Predictions of a model fitted to DFT for possibly hypothetical materials (not calculations).

| formula | theory | remark | ΔV$_{T}$ [V] |
|---|---|---|---|
| amorphous SiO$_{2}$/HfO$_{2}$ stack with an oxide layer whose cations are 75% thorium and 25% zirconium | ML-r²SCAN | a learned potential made the glass; this method failed a lab check; the HfO2 is largely crystalline | -0.334 |
| amorphous SiO$_{2}$/HfO$_{2}$ stack with an oxide layer whose cations are 75% tin and 25% phosphorus | ML-r²SCAN | a learned potential made the glass; this method failed a lab check; the HfO2 is largely crystalline | -0.159 |